Surrogate-model predictions

silicon-I, palladium–lithium defect pair (Pd_Si–Li_i)
functional: ML-predicted HSE06
remark: shallow levels aren't counted
E(0/-) - E_VBM: 0.92 eV

3C-silicon carbide, chlorine–chlorine defect pair (Cl_C–Cl_C)
functional: ML-predicted HSE06
binding energy Eb (isolated defects minus complex) for (Cl_C–Cl_C)[6+] from Cl_C[3+] + Cl_C[3+]: -3.25 eV

monoclinic zirconium dioxide [P21/c], chlorine–niobium defect pair (Cl_O–Nb_Zr)
functional: ML-predicted HSE06
binding energy Eb (isolated defects minus complex) for (Cl_O–Nb_Zr)[2+] from Cl_O[+] + Nb_Zr[+]: -0.09 eV

alpha-quartz silica, tin–tin defect pair (Sn_Si–Sn_Si)
functional: ML-estimated HSE06
remark: shallow levels aren't counted
E(+/0) - E_VBM: 0.06 eV

HfZrO4 (HZO) [Pc], phosphorus–yttrium defect pair (P_O–Y_Hf), an ordered alloy
functional: ML-HSE06
remark: shallow levels aren't counted
E(4+/2+) - E_VBM: 2.24 eV

zinc-blende aluminum arsenide, ruthenium hopping between interstitial positions, neutral charge state
functional: ML-predicted r2SCAN
migration barrier: 1.08 eV

ZrSiO4 (zirconium silicate) [I41/amd], nitrogen–scandium defect pair (N_O–Sc_Si)
functional: estimated HSE06
binding energy Eb (isolated defects minus complex) for Fermi energy at the valence band edge: 1.96 eV

zinc-blende ZnSe, manganese hopping between interstitial positions, 2+ charge state
functional: ML-predicted r2SCAN
migration barrier: 0.54 eV

C [Fd-3m], N on C's site next to interstitial Fe
functional: ML-predicted HSE06
binding energy Eb (isolated defects minus complex) for Fermi energy at the valence band edge: -1 eV

beta-gallium(III) oxide, molybdenum–tellurium defect pair (Mo_Ga–Te_O)
functional: surrogate HSE06
remark: shallow levels aren't counted
E(+/0) - E_VBM: 3.1 eV

alpha-aluminum oxide, molybdenum–tellurium defect pair (Mo_Al–Te_O)
functional: ML-HSE06
remark: shallow levels aren't counted
E(5+/3+) - E_VBM: 0.67 eV

3C-gallium phosphide, scandium–selenium defect pair (Sc_Ga–Se_P)
functional: ML-estimated HSE06
binding energy Eb (isolated defects minus complex) for (Sc_Ga–Se_P)[+] from Sc_Ga[0] + Se_P[+]: 0.15 eV